Read every value below as a machine-learned estimate of what the stated method would give, not as a calculation or measurement. Some random noise has been added.

In the case of W(110) in contact with rock salt-structured TiC(110) across an interface containing Al at a coverage of 0.73 ML (remark: this method has passed no lab check, and failed one on pairs that react), the relaxed work of separation (impurity left on the energetically preferred surface) from ML-r²SCAN+rVV10 is about 3.2 J/m2.
Question: For the $\mathrm{As_{O}}$-$\mathrm{Pt_{i}}$ associate in ceria (CeO$_{2}$) (Fm$\bar{3}$m), what is the association energy for neutral pair from neutral constituents (positive = bound) in ML-DFT-HSE06? Answer: about 2.5 eV.
This section concerns substitutional S on the Si site at the Si(001) face beneath a layer of W (remark: an idealized interface), whose interfacial segregation energy (energy at the preferred interface site, taking the semiconductor interior as zero) in ML-DFT-r2SCAN is -2.38 eV.
The ML-DFT-r2SCAN segregation energy (final minus initial energy as the dopant leaves the semiconductor interior for the best interface site) for Ni at an interstitial site at the plane of contact between Al and Ge(001) (remark: an idealized interface) is -2.5 eV.
In this work, the best-site segregation energy (interface minus semiconductor interior) for Se on the Si sublattice at the ScNiSi (relaxed from COD 1523283)/Si(111) interface (remark: an idealized interface) at the ML-DFT-r2SCAN level is -2.39 eV.
With ML-DFT-HSE06, the binding energy (positive if they attract) (between neutral defects) for vanadium incorporated on the Ge sublattice complexed with Y incorporated on the Ge sublattice in rutile germanium dioxide (P4₂/mnm) is 3.9 eV.
ML-DFT-r2SCAN puts the segregation energy for an extra Au atom between lattice sites at the interface between a-Y0.8Al0.2O1.5 and Si(001) (remark: an idealized interface; a learned potential made the glass) at about -2.4 eV.
System: a vacancy whose nearest neighbours include three Bi in α-Ge after capturing a single Cr interstitial; functional: ML-DFT-HSE06; sequential binding energy (energy with which the preformed neutral cluster holds one further neutral interstitial): 1.05 eV.
Going by ML-DFT-HSE06, the pairing energy (energy cost of separating the pair) for neutral defects for O on Si's site next to interstitial Fe in zinc-blende SiGe (F-43m, an ordered alloy) should be 1.44 eV.
Applied to a monovacancy with two C substituted in its first shell in Si with an interstitial Nb atom attached (remark: all defects neutral), ML-DFT-HSE06 gives the stepwise interstitial binding energy as 3.84 eV.
Going by ML-DFT-HSE06, the E<sub>bind</sub> for neutral defects (positive = bound) for a complex of a tantalum interstitial defect and a sulfur interstitial defect in diamond cubic elemental silicon (Fd-3m) should be 0.2 eV.
